Estimates, from a fitted model

# ML-estimated specific resistance [μΩ·cm]; ML-estimated Young's modulus [gigapascals]; ML-estimated melting point [kelvin]
Gd0.96Pr0.04 150 54 1467
GdNi3.42Cu1.58 27 160 1497
ErCrGe3 (P63/mmc) 160 146 1341
GdPd5 24 150 1923
AsPd 44 97 993
Ti4Ni1.97Co0.03C 120 222 1768
RhSiFe 180 210 1482
PrPt2B2N 110 220 1961